Estimated by a model fitted to DFT

Formula & Functional & Remark & Work of separation [J/m2] \\
\hline
RuAl(110) on Ni2B(101) (CuAl2 structure) & ML-r2SCAN+rVV10 & this method has passed no lab check, and failed one on pairs that react & 4.42 \\
Fm-3m Cu(110) on P41212 SiO2(100) & ML-r2SCAN+rVV10 & this method failed a lab check: work of separation & 2.14 \\
Cmcm TaB (001)/P-3m1 SrMg$_2$N$_2$ (0001) & ML-r2SCAN+rVV10 & this method failed a lab check: work of separation & 2.59 \\
P6$_3$/mmc La (0001)/Pmc2$_1$ InGaN$_2$ (010) [wurtzite (10-10)] & ML-r2SCAN+rVV10 & this method failed a lab check: work of separation & 3.05 \\
P4/nmm HfSiS(001) on Pm-3m Ca3SnO(100) & ML-r2SCAN+rVV10 & this method failed a lab check: work of separation & 0.74 \\
P2$_1$3 PdGa (100)/I4/mcm Fe$_2$B (001) & ML-r2SCAN+rVV10 & - & 3.33 \\
Fm-3m Co(111) on P-3m1 SrZn2As2(0001) & ML-r2SCAN+rVV10 & this method failed a lab check: work of separation & 2.03 \\
Pm-3m MgAg(100) on R-3m PtTe(0001) & ML-r2SCAN+rVV10 & - & 1.21 \\
Fm-3m LaTe (100)/P2$_1$/m Ta$_2$Se$_3$ (10-1) & ML-r2SCAN+rVV10 & - & 1.01 \\
Pm-3m CsHgF$_3$ (100)/Pnma LaBO$_3$ (101) & ML-r2SCAN+rVV10 & - & 1.07 \\
P-4m2 InGaAs$_2$ (100) [zincblende (110)]/Fm-3m LiH (100) & ML-r2SCAN+rVV10 & - & 0.35 \\
P-62m TaN (10-10)/Cmc2$_1$ BaZnF$_4$ (110) & ML-r2SCAN+rVV10 & this method failed a lab check: work of separation & 1.92 \\
Pm-3m YAg (100)/Fm-3m TbAs (100) & ML-r2SCAN+rVV10 & - & 2.19 \\
P63/mmc CaIn2P2(0001) on R-3m Bi2Te3(0001) & ML-r2SCAN+rVV10 & - & 0.86 \\
F-43m InAs(100) on P63cm GdInO3(10-10) & ML-r2SCAN+rVV10 & - & 1.28 \\
I4$_1$/amd MoB (001)/P4$_2$/mnm MoO$_2$ (001) & ML-r2SCAN+rVV10 & - & 2.16 \\